Calculated results with some random noise added

According to approximate HSE06, the S-Li pair (S<sub>O</sub>–Li<sub>Ga</sub>) in beta-Ga<sub>2</sub>O<sub>3</sub> in C2/m has a binding energy (positive means attraction) for neutral pair from neutral constituents of 2.12 eV. According to approximate HSE06, the Ta-Ba pair (Ta<sub>Hf</sub>–Ba<sub>Hf</sub>) in baddeleyite-type HfO<sub>2</sub> has a (3−/2−) charge transition level above the VBM of 5.63 eV. At the approximate HSE06 level, Ge on Al's site next to Si on Al's site in alpha-Al2O3 in R-3c shows a binding energy (positive means attraction) for (Ge<sub>Al</sub>–Si<sub>Al</sub>) (q = +2) formed from Ge<sub>Al</sub> (q = +1) + Si<sub>Al</sub> (q = +1) of -0.09 eV. According to approximate HSE06, P on Si's site next to interstitial H in 4H-SiC in P63mc has a binding energy (positive means attraction) for neutral pair from neutral constituents of 2.51 eV.